NiPt3Cu12 (P4/mmm), single Pt ↔ Cu site swap, charge: 0 by ML-DFT (r2SCAN) → formation energy of a close antisite pair 0.11 eV
CeSnGe (Cmcm), single Ge ↔ Sn site swap, charge: 0 by ML-DFT (r2SCAN) → formation energy of a close antisite pair 0.27 eV
Y4ScU5 (P4/mmm), single Sc ↔ Y site swap, charge: 0 by ML-DFT (r2SCAN) → formation energy of a close antisite pair -0.15 eV
Ba6CaZr(BO3)6 (R-3), single Ca ↔ Ba site swap, charge: 0 by ML-DFT (r2SCAN) → formation energy of a close antisite pair 0.50 eV
BiRhF4 (C2/c), single Rh ↔ Bi site swap, charge: 0 by ML-DFT (r2SCAN) → formation energy of a close antisite pair 2.18 eV
cadmium tin arsenide (I-42d), single Cd ↔ Sn site swap, charge: 0 by ML-r²SCAN+rVV10 → formation energy of a close antisite pair 0.82 eV
Li8P2S (Immm), single P ↔ Li site swap, charge: 0 by ML-DFT (r2SCAN) → formation energy of a close antisite pair 3.60 eV
ordered Cd0.5Zn0.5Te (P-4m2), single Cd ↔ Zn site swap, charge: 0 by ML-r²SCAN+rVV10 → formation energy of a close antisite pair -0.06 eV
Pd3PtGa4 (R3), single Pt ↔ Pd site swap, charge: 0 by ML-DFT (r2SCAN) → formation energy of a close antisite pair 0.17 eV
PoNbO4 (P21/c), single Po ↔ Nb site swap, charge: 0 by ML-DFT (r2SCAN) → formation energy of a close antisite pair 1.19 eV
MgSnN2 (I-42d), Sn and Mg on each other's sites, charge: 0 by ML-DFT (r2SCAN) → formation energy of a close antisite pair 1.33 eV
Al2MoF9 (Cmce), Al and Mo on each other's sites, charge: 0 by ML-r²SCAN+U → formation energy of a close antisite pair 2.16 eV
Li5Fe3O8 (C2/m), Li and Fe on each other's sites, charge: 0 by ML-r²SCAN+U → formation energy of a close antisite pair 0.74 eV
ScZn (Pm-3m), single Zn ↔ Sc site swap, charge: 0 by ML-DFT (r2SCAN) → formation energy of a close antisite pair 2.13 eV
Ni3SnO5 (P-1), single Ni ↔ Sn site swap, charge: 0 by ML-DFT (r2SCAN) → formation energy of a close antisite pair 1.04 eV
V4In23 (P63/mmc), single In ↔ V site swap, charge: 0 by ML-DFT (r2SCAN) → formation energy of a close antisite pair 1.63 eV